Estimates, from a fitted model

compound | ML-estimated Vickers hardness [GPa]
GeBi2Pb2Se2S5: 0.9
SrFe4Bi4O13: 5.4
Yb0.7Mg0.3Zn2P2: 5.3
ZrCl12: 0.78
Ti5B6: 27
HgMo2Sb10: 2.8
DyAgTeS: 1.8
Si4N: 11
Ti0.5Zr0.5B2: 24
Ti2Sn5Te13: 1.1
PrCuP2: 4.5
Ta0.95Ti0.05C0.94: 23
ZrNb2: 3.0
PrAlPd3: 4.3
SmTeCuSe: 2.1
Fe0.873Mn0.097Sb1.99As0.02O4: 2.6
Ga1.01Cu0.6Se2.4: 2.8
B4N: 38
Zr0.4W0.6C: 19
Zn3Al2Ge6O18: 9
NbRe: 5.5
Hf2Fe3Gd2: 4.4
TlP: 2.2
V1.82Fe0.08Cr0.07Zn0.0006Mn0.0294O3: 13
YbMg1.92Bi0.08Sb2 (P-3m1, #164): 3.3
BaVAgTe3 (Cmcm): 1.6
CrGe2: 4.9
TeBr4: 0.59
SiAg4Se4: 1.2
Al1.08Mn0.246Ta0.1Ti0.574: 7.3
Ag0.03As1.86Sb0.08Te2.94: 1.2
ScSi3: 6.3